Estimates for ideal, clean interfaces

Q: What does ML-r2SCAN+rVV10 give for the B1 HoS (100)/cubic PdCu3 (100) interface?
A: The W_sep is 2.04 J m-2.

Task: estimate the ML-r2SCAN+rVV10 result for P6/mmm FeSn(0001) on P63/mmc La(0001).
Answer: W_sep 2.53 J m-2